crystal, space group, system, method, remark, formation energy with the Fermi level at midgap [eV]
ScSb7(PO4)8, Cm, "Te_Sb, Δμ at the growth limit of lowest defect ΔHf", ML-r²SCAN with HSE06 band edges, further charges may be stable, 0.89
ordered Ga1.5In0.5O3, R-3, "Ga_i, Δμ at the growth limit of lowest defect ΔHf", ML-r²SCAN with HSE06 band edges, further charges may be stable, -0.64
BeSr4Te5, R3m, "Te vacancy, in the growth that favours it most", ML-r²SCAN+rVV10 with HSE06 band edges, further charges may be stable, 1.11
Lu2OS2, P21/c, "V_O, Δμ at the growth limit of lowest defect ΔHf", ML-r²SCAN with HSE06 band edges, further charges may be stable, 0.90